Surrogate-model predictions

Compound  Symmetry  Theory  Result
Cs3MnO3  Fmmm  ML-r2SCAN+U  vibrational Helmholtz energy A_vib at 1000 K -412 meV per atom
MnMoO4  I41md  ML-r2SCAN+U  centroid of the phonon DOS 367 cm^-1
orthorhombic Tb2TiO5  -  ML-r²SCAN  DOS effective mass m*_DOS (holes) 5 m_0
YAlTeSeS  R-3m  ML-r2SCAN + spin-orbit coupling  valence-band spin-splitting coefficient α 0.000 eV Å